Estimates, from a fitted model

# ML-estimated volume per atom [Å³]; ML-estimated modulus of rigidity [GPa]; ML-estimated enthalpy of formation from the elements [eV/atom]; ML-estimated compression modulus [GPa]; ML-estimated Debye temperature Θ_D [K]
BiCaLiO3 [P-6], 14.52 29.6 -2.13 53 292
Ba2Ca2Se2OF2 [I4/mmm], 22.9 29.5 -3.10 53 255
MnLa8H13C3O3, 13.44 36.2 -1.21 66 321
CuAs2, 18.39 40.3 -0.07 83 296
Hg3PBrO4, 16.96 18.2 -1.30 58 181
In0.05Tl0.95, 28.5 6.1 0.01 32.7 80.9
PdGaCa [Pnma], 20.1 26.2 -0.74 73 250
H2SeSO6, 11.79 12.6 -1.11 22.5 280
Pt4CuSr5Cl4O12, 16.48 27.1 -1.81 76 260
AgLaSCl2, 24.4 18.2 -1.90 47.3 212
La3MnCd2Ga5Se15, 25.6 21.4 -1.18 49.5 212
Ga3Ho2Cl8, 27.8 8.6 -1.81 17.4 162
YRbS6, 25.1 14.1 -1.13 23.8 226
Gd2Te2Cr2O13, 12.62 63 -2.30 141 434
Mg23Pr6, 25.9 20.5 -0.12 39.7 286
Ca5AlIr2N11, 13.25 53 -0.67 119 416
Mg2BeO2F2, 9.58 77 -3.44 126 743
Rb2NiGaF7, 14.74 30.3 -2.84 58 352
Nb2As0.44O0.56Ir, 14.97 96 -0.96 255 305
ZrCsF5, 17.58 12.4 -3.80 21.3 211
Li2Si2O3F10H8, 9.81 13.1 -2.26 20.1 356
Ru3OsO8, 10.51 105 -1.08 280 530
SmZrSi, 23.1 47.2 -0.74 79 305
SbIr2C6Br7O6, 23.7 6.2 -0.63 10.6 141
CsPZnSe3 [Cmcm], 30.2 10.1 -0.78 17.8 155
SmBaCsTe3, 41.6 13.1 -1.72 22.0 143
CuBaCl4, 26.0 10.3 -1.85 26.8 191
Li2ZnF4, 10.38 28.4 -2.98 62 440
Ni12Tb2As7, 13.79 60 -0.59 150 342
FeH7WO8, 9.19 22.5 -1.36 49.3 373
ErSIO3, 20.0 18.3 -2.24 39.6 220
HW4C5Br5O, 20.2 12.4 -0.22 25.4 168